Approximate values from a learned model for possibly hypothetical materials.

amorphous Ba57B23Al20 oxide was studied in ML-r²SCAN+rVV10 (remark: a learned potential made the glass), where its density equals 4.65 g/cm³.
Within ML-r²SCAN+rVV10 on a learned potential's paths, S vacancy hopping in trigonal hafnium(IV) sulfide (HfS2) (P-3m1) (ion charge: -2, path: the easiest) is found to have a diffusion barrier of 1.74 eV.
Within ML-r²SCAN+rVV10 on a learned potential's paths, O migration by the vacancy mechanism in Ge5As2O8 (P-3m1) (path: the easiest) is found to have a diffusion barrier of 0.82 eV.
orthorhombic Ge4Ir2O36W6Zr3 (Iba2) was studied in ML-r2SCAN meta-GGA, where its B_0 equals 121 GPa.
Within ML-r²SCAN+U, LiWP2O7 (C2) (at 300 K) is found to have a k_L (no isotope scattering) of 2.25 W/m-K.
tetragonal Ba3Bi2O5Sc2Zn2(101) (I4/mmm) was studied in ML-r2SCAN meta-GGA, where its surface energy σ equals 0.68 J/m2.
triclinic C15H12P2O4S (P-1) was studied in ML-r²SCAN+rVV10, where its estimated energy band gap equals 3.30 eV.
monoclinic C3Ca2Mn (C2/c) was studied in ML-HSE06 hybrid DFT, where its estimated energy band gap equals 0.03 eV.
Within ML-r²SCAN with HSE06's shift, melt-quenched amorphous 77.9ZrO2-11.6Ta2O5-4.7Al2O3-5.8MgO (mol%) (remark: a learned potential made the glass; this method failed a lab check) is found to have an estimated Tauc gap of 4.97 eV.
BeAl2C2 (P1) was studied in ML-HSE06 hybrid DFT, where its estimated energy band gap equals 1.91 eV.
Within ML-r²SCAN and HSE06, Fr2AgScF6 (Fm-3m) is found to have a static dielectric constant ε_0 of 9.1.
rhombohedral Ge8Hf2La4Ni9Pt13 (R3) was studied in ML-r2SCAN meta-GGA, where its estimated energy band gap equals 0.00 eV.
melt-quenched amorphous Lu0.56Ba0.3Al0.14O0.566N0.523 was studied in ML-r²SCAN with HSE06's shift (remark: a learned potential made the glass; this method failed a lab check), where its estimated Tauc gap equals 2.85 eV.
Within ML-HSE06 hybrid DFT, N on Te's site in SiAsTe3 (R-3) (remark: further charges may be stable) is found to have a (0/1-) defect level above the top of the valence band of 0.00 eV.
Within ML-r2SCAN meta-GGA, orthorhombic Co12KN18W19 (Pmmm) is found to have a shear modulus of 116 GPa.
Rb4PbO4(OH)3·2H2O (P-1) was studied in ML-r2SCAN meta-GGA, where its B_0 equals 22.5 GPa.